# Values estimated by a neural network for possibly hypothetical materials (not first-principles results)

1. ScBaAgSi2O7 in Cm: ML-r2SCAN + SOC valence-band spin splitting 5.6 meV
2. ThTi2Sr3N6 in Imm2: ML-r2SCAN + SOC valence-band spin splitting 0.3 meV
3. copper magnesium tin sulfide in I-42m: ML-r2SCAN + SOC valence-band spin splitting 0.1 meV
4. sodium hexafluoroniobate in R-3: ML-r2SCAN + SOC valence-band spin splitting 0.0 meV
5. ZrInTbS5 in Cmc2_1: ML-r2SCAN + SOC valence-band spin splitting 0.2 meV
6. SCo2O4 in Imma: ML-r2SCAN + SOC valence-band spin splitting 0.0 meV
7. ScLaSrO4 in Cmcm: ML-r2SCAN + SOC valence-band spin splitting 0.0 meV
8. C17H16IBrO2 in P2_1: ML-r2SCAN + SOC valence-band spin splitting 3.6 meV
9. ThK2Te3O12 in P-6: ML-r2SCAN + SOC valence-band spin splitting 0.0 meV
10. SnHgLi2F8 in I-4: ML-r2SCAN + SOC valence-band spin splitting 12.7 meV
11. HgTlScLiF9 in P3_2: ML-r2SCAN + SOC valence-band spin splitting 6.4 meV
12. BiKO2 in C2/c: ML-r2SCAN + SOC valence-band spin splitting 0.0 meV
13. H30C29S3N12O6 in P-1: ML-r2SCAN + SOC valence-band spin splitting 0.0 meV
14. RbZnCdH6 in P312: ML-r2SCAN + SOC valence-band spin splitting 9.0 meV
15. Sn2TaO4F9 in Cm: ML-r2SCAN + SOC valence-band spin splitting 0.1 meV
16. MoTe5O18 in C2/c: ML-r2SCAN + SOC valence-band spin splitting 0.0 meV
17. PaCsOSe2 in P2_1/m: ML-r2SCAN + SOC valence-band spin splitting 0.0 meV
18. Ba3La4Zn3O12 in Pnma: ML-r2SCAN + SOC valence-band spin splitting 0.0 meV
19. C10H14CdN4O4 in P-1: ML-r2SCAN + SOC valence-band spin splitting 0.0 meV
20. AuAsS4 in I-4: ML-r2SCAN + SOC valence-band spin splitting 25.0 meV
21. Y3Ac3Na2K4Te12 in P2/m: ML-r2SCAN + SOC valence-band spin splitting 0.0 meV
22. MgHg2Se3 in Imm2: ML-r2SCAN + SOC valence-band spin splitting 0.5 meV
23. Tl2RbBSe3 in P2_1/m: ML-r2SCAN + SOC valence-band spin splitting 0.0 meV
24. Pb3AgRb3O8 in R-3m: ML-r2SCAN + SOC valence-band spin splitting 0.0 meV